# Values estimated by a neural network

ML-DFT (r2SCAN) run on amorphous 77.5GeO2–17.8WO3–4.7Ga2O3 (mol%) (remark: a learned potential made the glass) finished: static dielectric constant = 6.50
ML-DFT (r2SCAN) run on Ti6MnSn2 (P-62m), neutral Ti vacancy, Ti-rich finished: formation energy = 1.89 eV
ML-r2SCAN on a learned potential's paths run on AgSnO(PO4) (C2/c), Sn diffusing interstitially, ion charge: 2, path: the easiest finished: migration barrier = 0.93 eV
ML-DFT (r2SCAN) run on Y5Mo2O12 (C2/m) finished: estimated band gap = 0.36 eV
ML-r2SCAN+rVV10 run on bilayer of FeIn2S3 (remark: this method failed a lab check) finished: work of separation = 0.330 J/m²
ML-HSE06+SOC run on interface of AlxGa1−xAs (x = 0.125) with AlAs grown on AlAs0.8125P0.1875(001) (remark: this method failed a lab check) finished: hole barrier from the first layer into the second = 0.52 eV
ML-r2SCAN+rVV10 with HSE06 band edges run on Pnnm RuP2(101) on F-43m CuI(110) finished: valence offset (film less substrate) = 0.35 eV
ML-r2SCAN with HSE06 band edges run on Pt3Zn/Ge (001) Schottky junction (remark: this method failed a lab check) finished: electron barrier = 0.66 eV
ML-hybrid DFT (HSE06) run on RbSn2(PO4)3 (R-3), N on O's site (remark: further charges may be stable) finished: transition level above valence band (0/-1) = 3.06 eV
ML-r2SCAN+rVV10 run on a-P0.62Sr0.38O0.809N0.747 (remark: a learned potential made the glass) finished: Young's modulus = 74 GPa
ML-DFT (r2SCAN) run on MoAlSi (molybdenum aluminum silicide) (P3212) finished: resistivity at 300 K = 48 μΩ cm
ML-DFT (r2SCAN) run on Li3YPt2 (R3m) finished: formation energy = -0.72 eV per atom
ML-r2SCAN+rVV10 run on Rb3Na2LiLa3Br15 (C2/c) finished: hole mass = 8.5 m_e
ML-r2SCAN+rVV10 run on monolayer Sb2Te3 on Rh(110) finished: unrelaxed work of separation = 3.36 J/m²
ML-hybrid DFT (HSE06) run on MgCu2Si2O7(001) (Pnma), from the bulk band edges finished: ionization potential = 7.87 eV
ML-DFT (r2SCAN) run on Fr2CaH4 (francium calcium hydride) (I4/mmm) finished: mean electron effective mass = 0.56 electron masses
ML-DFT (r2SCAN) run on Hf3Ir7Si4 (P3m1), (01-11) surface finished: surface energy = 2.26 J/m²
ML-DFT (r2SCAN) run on AuCo8 (I4/mmm) finished: formation energy = 0.10 eV per atom
ML-HSE06+SOC run on interface of MgxZn1−xO (x = 0.25) with AlxGa1−xN (x = 0.125) grown on GaN(0001) (remark: this method failed a lab check) finished: hole barrier from the first layer into the second = -0.04 eV
ML-DFT (r2SCAN) run on AlRu/amorphous Al2O3, interfacial oxygen 4.5 nm⁻² (remark: a learned potential made the glass; this method failed a lab check) finished: effective work function = 4.45 eV
ML-hybrid DFT (HSE06) run on Ge2PbF8 (Cm) finished: estimated band gap = 5.89 eV
ML-DFT (r2SCAN) run on Y-Cu-Au-Nb compound Y4Cu2AuNb (R-3m) finished: plasma frequency = 3.36 eV
ML-HSE06+SOC run on interface of GaAs1−xSbx (x = 0.5) with Al0.3125Ga0.6875As0.8125P0.1875 grown on GaAs(001) (remark: this method failed a lab check) finished: hole barrier from the first layer into the second = 0.90 eV
ML-r2SCAN+rVV10 run on Rb2Na4Si2Hg4Te11 (C2221) finished: mean lattice thermal conductivity with one isotope of each element at 300 K by the Boltzmann equation in r2SCAN = 0.240 W/(m K)
ML-r2SCAN+U and HSE06 run on BiMnNbO5 (C2) finished: static dielectric constant = 22.2
ML-r2SCAN+rVV10 run on ML TiS3 in contact with PtTe2 finished: unrelaxed work of separation = 0.34 J/m²
ML-DFT (r2SCAN) run on Ti2Ni2Sb (titanium nickel antimonide) (P4/mbm) finished: estimated band gap = 0.00 eV
ML-DFT (r2SCAN) run on NdPt2AlSi (neodymium platinum aluminum silicide) (P4/nmm) finished: bulk modulus = 148 GPa
ML-hybrid DFT (HSE06) run on a-As25Te49S26 (remark: a learned potential made the glass) finished: estimated gap without tail states = 1.54 eV
ML-DFT (r2SCAN) run on Fe-Mo compound FeMo4 (Im-3m), (411) slab finished: work function = 4.06 eV
ML-r2SCAN+U run on PtVO4 (platinum vanadium oxide) (Pbca) finished: shear modulus = 88 GPa
ML-r2SCAN+rVV10 run on ML ZrS2 in contact with Ag (100) finished: unrelaxed work of separation = 0.88 J/m²